# Estimates from a network trained on simulations

ML-r²SCAN+D3 gives amorphous Ge43Sb11Se37S9 (remark: a learned potential made the glass) a predicted bandgap without tail states of 1.3 eV.
ML-r²SCAN+D3 gives amorphous Te35Se18As17Ge17Ga13 (remark: a learned potential made the glass) a predicted bandgap without tail states of 1.2 eV.
ML-r2SCAN predicts that amorphous Sr0.67Si0.29La0.04OxNy (N/(N+O) = 0.34) (remark: a learned potential made the glass) has a predicted band gap including tail states of 2.1 eV.
ML-HSE06 predicts that amorphous Al2O3-SiO2-La2O3 (30.5 mol% SiO2 and 8.5 mol% La2O3, balance Al2O3) (remark: a learned potential made the glass) has a predicted band gap including tail states of 5.4 eV.
ML-HSE06 gives amorphous Mg0.62Si0.38OxNy (N/(N+O) = 0.27) (remark: a learned potential made the glass) a predicted band gap including tail states of 4.0 eV.
ML-r2SCAN gives amorphous Al2O3/Y2O3-doped SiO2 (13.1 mol% Al2O3 and 6 mol% Y2O3) (remark: a learned potential made the glass) a predicted band gap including tail states of 4.7 eV.
ML-r²SCAN+D3 predicts that amorphous Ga0.1Si0.3Se0.6 (remark: a learned potential made the glass) has a predicted bandgap without tail states of 2.1 eV.
ML-HSE06 predicts that amorphous Te52Se20Ge19Si9 (remark: a learned potential made the glass) has a predicted bandgap without tail states of 1.5 eV.
ML-r²SCAN+D3 predicts that amorphous S65Si14Te13Ga8 (remark: a learned potential made the glass) has a predicted bandgap without tail states of 1.6 eV.
ML-r²SCAN+D3 gives amorphous Sb81Si19 (remark: a learned potential made the glass) a predicted bandgap without tail states of 1.1 eV.
ML-HSE06 gives amorphous Al64Sb36 oxide (remark: a learned potential made the glass) a predicted band gap including tail states of 4.2 eV.
ML-r2SCAN gives amorphous Sb87Sc13 oxide (remark: a learned potential made the glass) a predicted band gap including tail states of 2.5 eV.
ML-HSE06 predicts that amorphous Al72S28 oxynitride with 12% N (remark: a learned potential made the glass) has a predicted band gap including tail states of 4.7 eV.
ML-HSE06 predicts that amorphous Se34Te31As27Sb8 (remark: a learned potential made the glass) has a predicted bandgap without tail states of 1.6 eV.
ML-r2SCAN predicts that amorphous Al47Si36Sr17 oxynitride with 12% N (remark: a learned potential made the glass) has a predicted band gap including tail states of 3.6 eV.
ML-HSE06 predicts that amorphous SiO2-La2O3-Ta2O5 (25.4 mol% La2O3 and 15.5 mol% Ta2O5, balance SiO2) (remark: a learned potential made the glass) has a predicted band gap including tail states of 5.4 eV.
ML-r2SCAN predicts that amorphous SiO2-Al2O3-Ta2O5 (19.6 mol% Al2O3 and 15.5 mol% Ta2O5, balance SiO2) (remark: a learned potential made the glass) has a predicted band gap including tail states of 3.8 eV.
ML-HSE06 gives amorphous La55Ni28Si17 oxide (remark: a learned potential made the glass) a predicted band gap including tail states of 4.8 eV.
ML-HSE06 predicts that amorphous Ge28Al14Sb5S29Te24 (remark: a learned potential made the glass) has a predicted bandgap without tail states of 1.9 eV.
ML-r2SCAN gives amorphous Si0.55Al0.45OxNy (N/(N+O) = 0.22) (remark: a learned potential made the glass) a predicted band gap including tail states of 3.7 eV.
ML-r²SCAN+D3 predicts that amorphous As15Te59S26 (remark: a learned potential made the glass) has a predicted bandgap without tail states of 1.1 eV.
ML-r²SCAN+D3 gives amorphous Se74Sb11Ge8As7 (remark: a learned potential made the glass) a predicted bandgap without tail states of 1.4 eV.
ML-HSE06 predicts that amorphous Al0.94Mg0.06OxNy (N/(N+O) = 0.27) (remark: a learned potential made the glass) has a predicted band gap including tail states of 3.9 eV.
ML-HSE06 gives amorphous As51S42Ga7 (remark: a learned potential made the glass) a predicted bandgap without tail states of 2.1 eV.
ML-r2SCAN gives amorphous As68Al32 oxide (remark: a learned potential made the glass) a predicted band gap including tail states of 3.5 eV.
ML-r²SCAN+D3 gives amorphous As52S38Ge10 (remark: a learned potential made the glass) a predicted bandgap without tail states of 1.7 eV.
ML-r2SCAN predicts that amorphous Ti44Si36Y20 oxide (remark: a learned potential made the glass) has a predicted band gap including tail states of 3.2 eV.
ML-HSE06 gives amorphous Al2O3-GeO2-Ta2O5 (24.6 mol% GeO2 and 7 mol% Ta2O5, balance Al2O3) (remark: a learned potential made the glass) a predicted band gap including tail states of 5.1 eV.
ML-r²SCAN+D3 gives amorphous S60Si18Te15Ge7 (remark: a learned potential made the glass) a predicted bandgap without tail states of 1.9 eV.
ML-HSE06 gives amorphous SiO₂-TiO₂ (molar ratio 89:11) (remark: a learned potential made the glass) a predicted band gap including tail states of 5.4 eV.
ML-r²SCAN+D3 gives amorphous Te49Ge20Sb18Ga13 (remark: a learned potential made the glass) a predicted bandgap without tail states of 1.1 eV.
ML-r2SCAN predicts that amorphous Ga38Al35La27 oxide (remark: a learned potential made the glass) has a predicted band gap including tail states of 3.8 eV.